Surrogate-model predictions

## P6₃/mmc Pm (0001) on top of P6₃/mmc cadmium (101̄1)
ML-predicted r²SCAN+rVV10 results
work of separation: 2.15 J/m²

## Im3̄m tantalum (100) on top of Fd3̄m YNi₂ (110)
ML-predicted r²SCAN+rVV10 results
work of separation: 4.15 J/m²

## P6/mmm HfB2(11-20) on I4/mmm KAgO(110)
ML-predicted r²SCAN+rVV10 results
remark: this method failed a lab check: work of separation
work of separation: 1.79 J/m²

## nickel monoaluminide (110)/zirconium nitride (001) (rock salt structure) interface
ML-predicted r²SCAN+rVV10 results
remark: this method has passed no lab check, and failed one on pairs that react
work of separation: 2.36 J/m²

## I4mm PZT 50/50 (110) [perovskite (100)] on top of Fm3̄m cesium fluoride (100)
ML-predicted r²SCAN+rVV10 results
work of separation: 1.66 J/m²

## P6₃/mmc gallium(II) sulfide (0001) on top of Cmc2₁ Ag₂GeS₃ (100)
ML-predicted r²SCAN+rVV10 results
work of separation: 0.25 J/m²

## P6/mmm AlB2(10-11) on Pnma CaZrO3(001)
ML-predicted r²SCAN+rVV10 results
remark: this method failed a lab check: work of separation
work of separation: 1.38 J/m²

## C2/m indium germanate (111) on top of Fm3̄m strontium telluride (100)
ML-predicted r²SCAN+rVV10 results
work of separation: 0.79 J/m²

## R3̄m bismuth (011̄2) on top of C2/c bismuth dioxide (111̄)
ML-predicted r²SCAN+rVV10 results
remark: this method failed a lab check: work of separation
work of separation: 1.01 J/m²

## I4̄2d zinc germanium arsenide (100) on top of I4mm PZT 50/50 (110) [perovskite (100)]
ML-predicted r²SCAN+rVV10 results
work of separation: 1.23 J/m²

## P3̄m1 nickel ditelluride (0001) on top of Pm3̄m TmTl (111)
ML-predicted r²SCAN+rVV10 results
work of separation: 1.86 J/m²

## Fm3̄m silver (111) on top of Pm3̄m ErMg (111)
ML-predicted r²SCAN+rVV10 results
work of separation: 2.21 J/m²

## Fm3̄m Co₂MnGe (110) on top of Fm3̄m copper (110)
ML-predicted r²SCAN+rVV10 results
work of separation: 3.3 J/m²

## Pm3̄n trichromium silicide (100) on top of Pnma nickel monosilicide (001)
ML-predicted r²SCAN+rVV10 results
work of separation: 3.97 J/m²

## P6₃/mmc lutetium (0001) on top of Cmcm YGe₃ (001)
ML-predicted r²SCAN+rVV10 results
work of separation: 2.66 J/m²

## P4₂/mmc platinum(II) sulfide (110) on top of R3̄m KDyS₂ (101̄1)
ML-predicted r²SCAN+rVV10 results
work of separation: 1 J/m²